ML estimates for materials that may not exist:

Q: What does ML-r²SCAN give for AlTl2Ga2B3S10 (space group #14)?
A: The effective mass of the hole polaron is 4.8 m_0.

Q: What does ML-r²SCAN give for ScYO2(O2) (space group #160)?
A: The effective mass of the hole polaron is 5.1 m_0.

Task: estimate the ML-r²SCAN result for NdSeF (space group #2).
Answer: effective mass of the hole polaron 1.63 m_0

Task: estimate the ML-r2SCAN+rVV10 and r2SCAN result for MgIn2Te2Se2 (space group C2).
Answer: effective mass of the hole polaron 0.54 m_0